Estimates for ideal, clean interfaces

1. cubic ScPt3(111) on GaSe(0001) (P-6m2): ML-r²SCAN+rVV10 (remark: this method failed a lab check: work of separation) ideal work of separation (W_sep) 0.96 J m⁻²
2. cubic LuRh2(100) on cubic LaSb(100): ML-r²SCAN+rVV10 ideal work of separation (W_sep) 2.15 J m⁻²